Estimated by a model fitted to DFT

cubic ZrIr3(111) deposited on fcc Rh(100) by ML-predicted r2SCAN+rVV10 -> work of separation 5.16 J/m²
Al(001) on top of ZnO(11−20) by ML-predicted r2SCAN+rVV10 (remark: this method failed a lab check: a work of adhesion's change between two substrates) -> work of separation 1.88 J/m²
cubic NbN(100) deposited on tetragonal FeNi(001) by ML-predicted r2SCAN+rVV10 -> work of separation 2.93 J/m²
hexagonal WN(0001) deposited on rhombohedral Ni3S2(10-11) by ML-predicted r2SCAN+rVV10 -> work of separation 3.47 J/m²
Sn(100) on MoB2(01−12) (rhombohedral MoB2 structure) by ML-predicted r2SCAN+rVV10 (remark: this method has passed no lab check, and failed one on pairs that react) -> work of separation 2.23 J/m²
Na(110) on top of Ta-ended TaB2(0001) by ML-predicted r2SCAN+rVV10 (remark: this method has passed no lab check, and failed one on pairs that react) -> work of separation 1.39 J/m²
fcc Pt(110) deposited on C15 MgCu2(110) by ML-predicted r2SCAN+rVV10 -> work of separation 4.65 J/m²
cubic Sc3InN(100) deposited on hcp Os(0001) by ML-predicted r2SCAN+rVV10 -> work of separation 3.75 J/m²
cubic Co2MnSi(111) deposited on tetragonal K2PdCl4(100) by ML-predicted r2SCAN+rVV10 (remark: this method failed a lab check: work of separation) -> work of separation 0.96 J/m²
Sb(0001) on top of SrO(110) by ML-predicted r2SCAN+rVV10 (remark: this method failed a lab check: a work of adhesion's change between two substrates) -> work of separation 0.72 J/m²
Y(0001) on top of N-ended Ta2N(0001) by ML-predicted r2SCAN+rVV10 (remark: this method has passed no lab check, and failed one on pairs that react) -> work of separation 3.88 J/m²
Fd-3m Si(110) on R-3m Bi2Te2Se(0001) by ML-predicted r2SCAN+rVV10 -> work of separation 0.46 J/m²
cubic SrMg(100) deposited on face-centered cubic Ag(111) by ML-predicted r2SCAN+rVV10 -> work of separation 1.71 J/m²
cubic BaMoO3(100) deposited on tetragonal InGaP2(100) [zincblende (110)] by ML-predicted r2SCAN+rVV10 (remark: this method failed a lab check: work of separation) -> work of separation 1.08 J/m²
Fm-3m Co(100) on F-43m GaN(110) by ML-predicted r2SCAN+rVV10 (remark: this method failed a lab check: work of separation) -> work of separation 2.38 J/m²
Fdd2 PtF4(010) on P42/mnm TiO2(101) by ML-predicted r2SCAN+rVV10 -> work of separation 1.03 J/m²